Surrogate-model predictions

estimated r²SCAN+rVV10 predicts that B6P(0001) [R-3m] covered by Lu(0001) [P63/mmc] (remark: this method failed a lab check: work of separation) has an interfacial work of separation of 3.86 J m-2.
estimated r²SCAN+rVV10 predicts that P-6m2 MoP(10-10) on F-43m GaAs(100) (remark: this method failed a lab check: work of separation) has an interfacial work of separation of 1.23 J m-2.
estimated r²SCAN+rVV10 gives NiSi(001) [Pnma] covered by CrB(111) [Cmcm] an interfacial work of separation of 3.67 J m-2.
estimated r²SCAN+rVV10 gives LaScO3(100) [Pnma] covered by CoB(210) [Pnma] (remark: this method failed a lab check: work of separation) an interfacial work of separation of 1.44 J m-2.
estimated r²SCAN+rVV10 gives Cu6Sn5(001) [C2/c] covered by LaMg(100) [Pm-3m] an interfacial work of separation of 2.43 J m-2.
estimated r²SCAN+rVV10 predicts that SmRh(111) [Pm-3m] covered by V(110) [Im-3m] has an interfacial work of separation of 3.87 J m-2.
estimated r²SCAN+rVV10 predicts that Hf(0001) [P63/mmc] covered by Cr3C2(101) [Pnma] has an interfacial work of separation of 5.07 J m-2.
estimated r²SCAN+rVV10 predicts that In4Se3(010) [Pnnm] covered by CuS2(100) [Pa-3] (remark: this method failed a lab check: work of separation) has an interfacial work of separation of 0.33 J m-2.
estimated r²SCAN+rVV10 gives Gd2BiO2(101) [I4/mmm] covered by Ni3Ge(100) [Pm-3m] an interfacial work of separation of 2.21 J m-2.
estimated r²SCAN+rVV10 predicts that the RhSi(001) (FeSi structure)/Ti(0001) interface (remark: this method has passed no lab check, and failed one on pairs that react) has an interfacial work of separation of 4.33 J m-2.
estimated r²SCAN+rVV10 predicts that Sm(0001) [P63/mmc] covered by Nb3B2(110) [P4/mbm] has an interfacial work of separation of 3.56 J m-2.
estimated r²SCAN+rVV10 gives GdTaO4(010) [P2/c] covered by La2O3(0001) [P-3m1] an interfacial work of separation of 1.53 J m-2.
estimated r²SCAN+rVV10 predicts that Xe(111) [Fm-3m] covered by NaF(100) [Fm-3m] has an interfacial work of separation of 0.15 J m-2.
estimated r²SCAN+rVV10 gives ZrTe(11-20) [P-6m2] covered by Pt(111) [Fm-3m] an interfacial work of separation of 3.28 J m-2.
estimated r²SCAN+rVV10 gives BaSnO3(100) [Pm-3m] covered by Bi(01-12) [R-3m] (remark: this method failed a lab check: work of separation) an interfacial work of separation of 0.71 J m-2.
estimated r²SCAN+rVV10 gives As(0001) [R-3m] covered by NiS(11-20) [R3m] an interfacial work of separation of 0.42 J m-2.
estimated r²SCAN+rVV10 gives ScAl3N4(010) [Cm] [wurtzite (11-20)] covered by Pd3Sn(111) [Pm-3m] (remark: this method failed a lab check: work of separation) an interfacial work of separation of 1.73 J m-2.
estimated r²SCAN+rVV10 predicts that Cmcm CaPtO3(110) on C2/c LiTa3O8(110) has an interfacial work of separation of 1.93 J m-2.
estimated r²SCAN+rVV10 predicts that Pb2OClF(111) [Cmme] covered by ZrTe(10-10) [P-6m2] (remark: this method failed a lab check: work of separation) has an interfacial work of separation of 0.29 J m-2.
estimated r²SCAN+rVV10 gives Im-3m Ta(110) on P21 Te2O5(001) (remark: this method failed a lab check: work of separation) an interfacial work of separation of 3.73 J m-2.
estimated r²SCAN+rVV10 gives GeTe(110) [Fm-3m] covered by UO3(110) [Pm-3m] an interfacial work of separation of 0.76 J m-2.
estimated r²SCAN+rVV10 gives Sb2Te3(0001) [R-3m] covered by Ti5Si3(10-11) [P63/mcm] (remark: this method failed a lab check: work of separation) an interfacial work of separation of 2.16 J m-2.
estimated r²SCAN+rVV10 predicts that Pmmn Cu3Ge(001) on I-42d SiO2(101) (remark: this method failed a lab check: work of separation) has an interfacial work of separation of 1.64 J m-2.
estimated r²SCAN+rVV10 gives TmOI(001) [P4/nmm] covered by LuMg(111) [Pm-3m] (remark: this method failed a lab check: work of separation) an interfacial work of separation of 0.87 J m-2.